Output of a DFT surrogate for materials that may not exist

ML-r2SCAN+rVV10 run on Ba3Sr2Ca4Zn2CdSe12 [No. 1] finished: hole mass = 1.32 m₀
ML-r2SCAN+rVV10 run on Cs8Ta4V3CuSe16 [No. 14] finished: hole mass = 12.8 m₀
ML-DFT (r2SCAN) run on ordered Mg0.5Hg0.25Cd0.25S [No. 121] finished: hole mass = 1.19 m₀
ML-DFT (r2SCAN) run on Al2HfO5 [No. 2] finished: hole mass = 2.69 m₀
ML-r2SCAN+U run on Fe4Sn3Sb3MoO21 [No. 102] finished: hole mass = 9.4 m₀
ML-DFT (r2SCAN) run on YCaON [No. 26] finished: hole mass = 1.09 m₀
ML-DFT (r2SCAN) run on CaBi2Se4 [No. 166] finished: hole mass = 0.64 m₀
ML-r2SCAN+rVV10 run on C20H26N4 [No. 2] finished: hole mass = 6.8 m₀
ML-r2SCAN+rVV10 run on K2P3F13 [No. 5] finished: hole mass = 9.1 m₀
ML-r2SCAN+rVV10 run on C16H16N2O10Zn [No. 1] finished: hole mass = 11.1 m₀
ML-r2SCAN+U run on Na5CoCl8 [No. 160] finished: hole mass = 8.9 m₀
ML-r2SCAN+rVV10 run on C18H16PtN5O4 [P-1] finished: hole mass = 12.2 m₀
ML-r2SCAN+rVV10 run on C11H17NO3 [No. 1] finished: hole mass = 9.9 m₀
ML-r2SCAN+rVV10 run on Ag2ZnGeSe4 [Pbca] finished: hole mass = 0.97 m₀
ML-DFT (r2SCAN) run on CsLa2Li3Se5 [No. 63] finished: hole mass = 1.41 m₀
ML-r2SCAN+U run on Ca2MnMo2F16 [Cmcm] finished: hole mass = 15.5 m₀
ML-r2SCAN+rVV10, averaged at 300 K run on ScAlTeO6 [No. 102] finished: ⟨m_h*⟩ = 1.67 m₀
ML-DFT (r2SCAN) run on TaVMoO8 [No. 59] finished: hole mass = 2.85 m₀
ML-DFT (r2SCAN) run on Mg2TiSnO6 [R-3] finished: hole mass = 2.49 m₀
ML-DFT (r2SCAN) run on Ag2Mg(CO3)2 [No. 12] finished: hole mass = 2.42 m₀
ML-r2SCAN+rVV10 run on GdBH10C2N4O2 [Pm] finished: hole mass = 3.07 m₀
ML-r2SCAN+rVV10 run on KV3O8 (potassium trivanadate) [No. 11] finished: hole mass = 7.0 m₀
ML-DFT (r2SCAN) run on Na3(CO3)F [No. 2] finished: hole mass = 13.5 m₀
ML-r2SCAN+rVV10 run on ordered Mg2CdMn2Te2.5S2.5 [No. 115] finished: hole mass = 0.93 m₀